# Values estimated by a neural network (not calculations)

With ML-r2SCAN, we obtain for Zr3Pd3Pt2Cl4 (P4/mmm) a reflectance at a wavelength of 550 nm of 39 %.
Calculations on SbO₂H (No. 9) (T/K = 300) with ML-r2SCAN yield a lattice thermal conductivity at a crystallite size of 100 nm of 2.4 W m-1 K-1.
With ML-r2SCAN, we obtain for LaRh₄B (No. 191) a mean interband ε″ (800–2500 nm) of 48.
Calculations on La₅Mg₄Ni (No. 139) with ML-r2SCAN yield a modulus of hydrostatic compression of 36 GPa.